Approximate values from a learned model for materials that may not exist (not first-principles results).

When the interface of InAlAs (81.25% In) with In$_{0.375}$Al$_{0.4375}$Ga$_{0.1875}$P, pseudomorphic on InP(110) is calculated with ML-HSE06 with spin–orbit coupling (remark: this method failed a lab check), the hole barrier from the first layer into the second is 0.49 eV. When a-Ge$_{42}$Te$_{31}$Se$_{27}$ is calculated with ML-r2SCAN+rVV10 (remark: a learned potential made the glass), the formation energy is -0.04 eV/atom. We ran ML-r2SCAN+rVV10, without spin-orbit coupling, over all directions on In2Se3SO3 (Pbcn) and found that its mean electron mass is 0.40 m_e. We ran ML-r2SCAN+rVV10 on bilayer YSbI (remark: this method failed a lab check) and found that its work of separation is 0.243 J/m². We ran ML-r2SCAN on a learned potential's paths on Vac$_{\mathrm{O}}$ migration in Ca$_8$HfSi$_7$O$_{24}$ (I4mm, #107) (ion charge: -2, path: the easiest) and found that its migration barrier is 0.79 eV. We ran ML-r²SCAN on a dilute Mo dopant in β-Ca and found that its heat of solution from its element is 1.84 eV. We ran ML-DD-RSH-CAM on calcium-site lithium (Li$_{\mathrm{Ca}}$) in Ca$_5$Si$_2$N$_6$ (C2/m, #12) (remark: further charges may be stable) and found that its transition level above valence band (0/-1) is 0.79 eV. When Co3Au on amorphous HfO2 is calculated with ML-r²SCAN (remark: a learned potential made the glass; this method failed a lab check), the effective work function is 4.46 eV. We ran ML-r2SCAN with HSE06's shift on amorphous Ga13Si15As3Te69 (remark: a learned potential made the glass; this method failed a lab check) and found that its predicted Tauc gap is 0.88 eV. We ran ML-r2SCAN+rVV10 on K$_2$Mo$_9$N$_{12}$(2$\bar{1}$$\bar{1}$1) surface (P$\bar{3}$1m, #162) and found that its work function is 3.69 eV. We ran ML-r²SCAN on La$_6$Rh$_2$Sn (C2/m, #12) and found that its plasma frequency is 2.43 eV. We ran ML-r²SCAN on La5CrRhW7 (Pmm2) and found that its energy of formation is 0.09 eV/atom. We ran ML-HSE on K$_3$TaO$_4$ (Pnma, #62) and found that its predicted band gap is 5.37 eV. We ran ML-HSE06 with spin–orbit coupling on the interface of GaAsSb (68.75% Sb) with InAs$_{0.1875}$P$_{0.625}$Sb$_{0.1875}$, pseudomorphic on GaSb(001) (remark: this method failed a lab check) and found that its electron barrier from the first layer into the second is -0.22 eV. We ran ML-r2SCAN+rVV10 with HSE06 band edges on the ZnGa$_2$O$_4$(110) [Fd$\bar{3}$m]/ZnSe(110) [F$\bar{4}$3m] interface and found that its valence offset (film less substrate) is -2.47 eV. When Ba$_2$PdGe$_3$(0001) surface (P6/mmm, #191) is calculated with ML-r2SCAN+rVV10, the surface energy is 1.06 J/m2.